Machine-learning estimates, not calculations

crystal & functional & remark & work of separation [J/m²] \\
\hline
Ba2Nb5O9 (001)/Os (10-10) interface & estimated r2SCAN+rVV10 & - & 2.6 \\
Nb5B6 (010)/CrBr3 (0001) interface & estimated r2SCAN+rVV10 & this method failed a lab check: work of separation & 0.9 \\
LaRh (001)/NaCl (100) interface & estimated r2SCAN+rVV10 & this method failed a lab check: work of separation & 0.4 \\
R-3m HgIn(10-14) on Fm-3m PaN(100) & estimated r2SCAN+rVV10 & - & 1.6 \\
Cr3Si (100)/RhSi (110) interface & estimated r2SCAN+rVV10 & - & 4.2 \\
Ti5Se4 (110)/BeO (10-10) interface & estimated r2SCAN+rVV10 & this method failed a lab check: work of separation & 0.6 \\
CuAu (101)–LaB6 (111) interface & estimated r2SCAN+rVV10 & this method has passed no lab check, and failed one on pairs that react & 1.6 \\
ZrGe2 (010)/KAuO2 (010) interface & estimated r2SCAN+rVV10 & this method failed a lab check: work of separation & 0.3 \\
Pd4S (001)/In2O3 (100) interface & estimated r2SCAN+rVV10 & this method failed a lab check: work of separation & 2.4 \\
WC (10-10)/BaAg5 (0001) interface & estimated r2SCAN+rVV10 & - & 2.4 \\
Fm-3m Ir(111) on Fm-3m NaCl(100) & estimated r2SCAN+rVV10 & this method failed a lab check: work of separation & 0.5 \\
SmSI (0001)/GaAs (111)B interface & estimated r2SCAN+rVV10 & - & 0.2 \\